Wherever a method is named below, the value is a machine-learned estimate of what it would give, not a calculation or measurement. Some random noise has been added.

According to surrogate r2SCAN, the work of separation for the Al(111)-on-HfC(110) (rock salt structure) interface carrying S at 0.39 monolayer coverage (remark: not checked against measurements) equals 1.8 J/m2.
The relaxed work of separation (impurity left on the energetically preferred surface) obtained with surrogate r2SCAN for In(101) in contact with TaN-ended Ta2N(-12-11) (ε-Fe2N structure) across an interface containing 7.8e14 S atoms per square centimetre (remark: not checked against measurements) is 0.08 J/m2.
The surrogate r2SCAN functional places the relaxed separation work (lower of the values for leaving the impurity on the film or on the substrate) for the Ti(0001)/rutile-type SnO2(110) interface after the addition of Si at a dose of 5.8e14 cm^-2 (remark: not checked against measurements) at 3.5 J/m2.
With the surrogate r2SCAN+rVV10 functional, the work of separation after relaxation for the Al(111)/MoSi2(001) (molybdenum disilicide structure) interface with a sheet density of 1.1e15 Cl atoms per cm² (remark: this method has passed no lab check, and failed one on pairs that react) works out to 0.6 J/m2.
